Surrogate-model predictions

{"formula": "C2/m Al2O3(100) on Pnnm CaCl2(100)", "xc": "surrogate r2SCAN+rVV10", "interfacial work of separation [J/m2]": 0.2}
{"formula": "RuAl(110)/MgPdF6(0001)", "xc": "surrogate r2SCAN+rVV10", "remark": "this method failed a lab check: work of separation", "interfacial work of separation [J/m2]": 3.6}
{"formula": "cubic La(110)/ZrCoBi(110)", "xc": "surrogate r2SCAN+rVV10", "remark": "this method failed a lab check: work of separation", "interfacial work of separation [J/m2]": 2.3}
{"formula": "NbTe4(100)/MgAg(100)", "xc": "surrogate r2SCAN+rVV10", "interfacial work of separation [J/m2]": 1.6}
{"formula": "BaMg2Sb2(10-11)/KBr(100)", "xc": "surrogate r2SCAN+rVV10", "interfacial work of separation [J/m2]": 0.4}
{"formula": "KNO3(11-20)/KSnAs(10-10)", "xc": "surrogate r2SCAN+rVV10", "interfacial work of separation [J/m2]": 0.4}
{"formula": "Ni3C(01-12)/InBi(102)", "xc": "surrogate r2SCAN+rVV10", "interfacial work of separation [J/m2]": 2.4}
{"formula": "Zr2Ni(110)/HoMg(100)", "xc": "surrogate r2SCAN+rVV10", "interfacial work of separation [J/m2]": 2.8}
{"formula": "P21/c Co2Al9(001) on Pnnm FeAs2(010)", "xc": "surrogate r2SCAN+rVV10", "remark": "this method failed a lab check: work of separation", "interfacial work of separation [J/m2]": 2.1}
{"formula": "Fm-3m SrCl2(111) on Fm-3m LiI(111)", "xc": "surrogate r2SCAN+rVV10", "interfacial work of separation [J/m2]": 0.3}
{"formula": "P63/mmc K3P(10-10) on I-42m NiSi3P4(101)", "xc": "surrogate r2SCAN+rVV10", "interfacial work of separation [J/m2]": 1.2}
{"formula": "Re(0001) on Al-ended Ta2AlC(0001) (211 MAX structure)", "xc": "surrogate r2SCAN+rVV10", "remark": "this method has passed no lab check, and failed one on pairs that react", "interfacial work of separation [J/m2]": 4.3}